Machine-learning estimates, not calculations

[estimated r2SCAN+rVV10] Ir (001) in contact with Ni2Si (100) (remark: this method has passed no lab check, and failed one on pairs that react): separation work = 4.65 J/m²
[estimated r2SCAN+rVV10] Ba3SnO (100)/Cu6Sn5 (001) interface: ideal work of separation (W_sep) = 1.78 J/m²